Wherever a method is named below, the value is a machine-learned estimate of what it would give, not a calculation or measurement. Some random noise has been added.

When one nickel atom in an interstitial position held at a complex of one vacancy and three C on adjoining lattice sites in diamond cubic Si (Fd-3m) is treated with estimated HSE, the incremental binding energy (separate cluster and interstitial minus the combined complex, all neutral) is 2.3 eV.
At the estimated r²SCAN level, the interface segregation energy (referenced to the dopant inside the semiconductor, negative if the best interface site attracts it) for substitutional magnesium on the Si site at an interface site in the BaSi₆/Si(100) stack (remark: an idealized interface) is about -2.97 eV.
If estimated HSE is used for Ru in an interstitial position neighboring a Br-for-S substitution in 2H-molybdenum disulfide (No. 194), the resulting complex binding energy (neutral defects, energy cost of separating the pair) is about 0.0 eV.
The estimated HSE result for the binding energy (> 0 is attractive) for neutral pair from neutral constituents of a Te substitutional on C paired with vanadium at an interstitial site in 3C-SiC is -0.55 eV.
Here the total association energy (energy released when the vacancy and all dopants come together, all species neutral) for the dopant-decorated vacancy AsSn3V in diamond-cubic Ge is given by estimated HSE as 3.0 eV.
Estimated best-site segregation energy (interface minus semiconductor interior) for aluminum on the Si sublattice at the interface that Si(111) forms with K (bcc) (remark: an idealized interface) (estimated r²SCAN): -0.71 eV.
Note on an interface between Hf₂La₂O₇ and Si(100) containing the O_i defect (remark: an idealized interface; a learned potential made the glass): interface segregation energy with estimated r²SCAN is -0.9 eV.
The estimated r²SCAN impurity-modified work of separation for a film of TiAl(101) on ZrO2-terminated BaZrO₃(001) with boron at 0.58 monolayer coverage at the interface (remark: not checked against measurements) is about 1.31 J/m2.
The interface segregation energy (lowest-energy interface site minus semiconductor bulk site) for an extra tantalum atom between lattice sites sitting between the Ca film and the Si(111) surface (remark: an idealized interface), according to estimated r²SCAN, is about -1.5 eV.
We report the estimated r²SCAN work of separation for an interface holding an amount of chlorine equivalent to 0.45 ML between NiAl(110) and Ni₂Si(210) (remark: not checked against measurements) as about 0.1 J/m2.
This section concerns the Ce(001)/TaSi₂(101̄1) stack with 3.6 fluorine atoms per square nanometre between the layers (remark: not checked against measurements), whose relaxed separation work in estimated r²SCAN is 2.4 J/m2.
We consider the Na-Pd pair (Na_Si–Pd_i) in 4H-SiC, for which the estimated HSE pairing energy for neutral defects (energy released on pairing) is 5.3 eV.
What does estimated r²SCAN+rVV10 give for the relaxed adhesion energy (work per area to split the interface, minimized over which surface keeps the impurity) of the Ag(001)/C49-structured TiSi₂(111) interface with sulfur at 2.9 atoms per nm² (remark: this method has passed no lab check, and failed one on pairs that react)? 1.39 J/m2.
Within the estimated r²SCAN approximation, the segregation energy per dopant atom for antimony on the Si sublattice at the junction of NiSi₂ (fluorite type) and Si(110) (remark: an idealized interface) takes the value -0.46 eV.
In estimated HSE, the binding energy (neutral defects, energy released on pairing) associated with a nearest-neighbor V_Ga–Ta_i pair in CuAu-I ordered InGaAs2 (an ordered alloy) is 3.5 eV.
What does estimated HSE give for the association energy (neutral pair from neutral constituents, > 0 is attractive) of interstitial Hf next to interstitial S in Si2N2O (Cmc21)? 5.7 eV.
Evaluating the interfacial work of separation (both surfaces relaxed, impurity retained by the one that binds it more strongly) for a film of Ir(001) on Bi₂O₃(010) with 3.3 hydrogen atoms per square nanometre at the interface (remark: this method failed a lab check: a work of adhesion's change between two substrates) with estimated r²SCAN+rVV10 gives 1.4 J/m2.
